{"formula": "orthorhombic ErHgIn₂", "sg": "Cmcm", "case": "(100) surface plane", "xc": "ML-r2SCAN", "work function [eV]": 4.04}
{"formula": "cubic MgAg(100)/orthorhombic Bi₂O₂S(110)", "xc": "ML-r2SCAN+rVV10 with HSE06 band edges", "remark": "this method failed a lab check", "electron barrier [eV]": -0.62}
{"formula": "monoclinic TiPoO₄", "sg": "Cc", "xc": "ML-r2SCAN, quasi-harmonic to first order", "mean linear thermal expansion at 300 K by r2SCAN [10⁻⁶/K]": 9.1}
{"formula": "Zr impurity in Ni at T = 700 K", "xc": "ML-r2SCAN", "free energy of segregation to grain boundaries [eV]": -1.13}
{"formula": "tetragonal Cd₂GeSiAs₄", "sg": "I4̄", "case": "substitutional aluminum impurity at the silicon site, under the most favorable growth conditions for the defect", "xc": "ML-r2SCAN+rVV10 with HSE06 band edges", "remark": "further charges may be stable", "formation energy with Fermi level in mid gap [eV]": 0.14}
{"formula": "orthorhombic K₂PtS₂(011)/cubic MgAl₂O₄(100) junction", "xc": "ML-r2SCAN+rVV10 with HSE06 band edges", "valence offset (film less substrate) [eV]": 3.48}
{"formula": "orthorhombic Ba₂HfRuO₆", "sg": "P222₁", "xc": "ML-r2SCAN", "shear modulus [GPa]": 81}
{"formula": "orthorhombic InB₂N₃", "sg": "Imm2", "case": "temperature: 300", "xc": "ML-r2SCAN", "mean lattice thermal conductivity with one isotope of each element at 300 K by the Boltzmann equation in r2SCAN [W/(m K)]": 41}
{"formula": "Na4Mg3ZnF12", "sg": "Cmcm", "xc": "ML-r2SCAN", "predicted band gap [eV]": 6.48}
{"formula": "tetragonal In₂TeSe₄", "sg": "I4/m", "xc": "ML-r2SCAN", "hole mass [m_e]": 1.16}
{"formula": "tetragonal YScSe₄O₁₁", "sg": "P4₃", "xc": "ML-r2SCAN", "hole mass [m_e]": 7.1}
{"formula": "monoclinic La₂GeS₄", "sg": "C2/m", "xc": "ML-HSE06", "predicted band gap [eV]": 1.96}